{"formula": "Mn4FeIrPd5", "sg": "I-42m", "xc": "ML-r2SCAN meta-GGA", "worst-axis resistivity scaling figure of merit ρ_0 × λ [×10⁻¹⁶ Ω m²]": 32.2}
{"formula": "Cu2ZnSiTe2S2", "sg": "C2", "case": "Ni on Zn's site, in the growth that favours it most", "xc": "ML-r2SCAN with HSE06 band edges", "remark": "further charges may be stable", "formation energy at the VBM for charge state -1 [eV]": 1.50}
{"formula": "orthorhombic intermetallic Ca8Pd3Cu2", "sg": "Cmmm, No. 65", "xc": "ML-r2SCAN meta-GGA", "plasmonic quality factor −ε_1/ε_2 at 633 nm": 1.18}
{"formula": "a-In2O3-SnO2-HfO2-ZnO (32.9 mol% SnO2, 17.8 mol% HfO2 and 12.3 mol% ZnO, balance In2O3)", "xc": "ML-r2SCAN with HSE06's shift", "remark": "a learned potential made the glass; this method failed a lab check", "refractive index at a wavelength of 633 nm": 2.087}